Estimated by a model fitted to DFT

ML-estimated HSE06 run on hexagonal La2O3, C-on-La substitution in the first coordination shell of the Si_La substitutional defect finished: binding energy (positive if they attract) (C_La(-1) + Si_La(+1) → C_La–Si_La(0)) = 1.05 eV